Q: What does ML-r²SCAN give for Ba2YAgS4 in P2/m?
A: The mean electron mass is 0.53 m_e.